Estimates, from a fitted model

# ML-estimated lattice constant a [nm]; ML-estimated atomic volume [Å³]; ML-estimated formation enthalpy [eV/atom]; ML-estimated total thermal conductivity [W/(m K)]
tetragonal intermetallic Ba(CdIn)2 (#129) = 0.466 28.2 -0.38 29.5
hexagonal yttrium osmium germanide YOsGe (#189) = 0.72 18.29 -0.66 6.6
hexagonal intermetallic TmPtSn (#189) = 0.75 20.8 -1.1 18.4
rhombohedral cesium bismuth telluride CsBiTe2 (#166) = 0.464 40.2 -0.64 0.58
P4/nmm Bi0.98Ga0.02AgOTe = 0.409 21.2 -0.60 0.57
P63/mmc Fe2.64Ge0.2Si0.8Te2 = 0.499 18.64 -0.21 4.38
tetragonal CeS4Pt (#142) = 0.80 21.1 -1.2 4.17
Im-3m Mo0.49V0.51 = 0.302 14.56 -0.12 100
trigonal Na2Al2Sb2O7 (#164) = 0.622 15.00 -2.4 2.12
rhombohedral erbium aluminum bismuth oxide ErAl3Bi4O12 (#155) = 0.75 13.05 -2.4 1.55
I4/mmm ScBr2N2C = 0.575 22.2 -0.9 3.87
hexagonal intermetallic Sn0.75Ag0.25 (#194) = 0.613 24.5 -0.02 32.3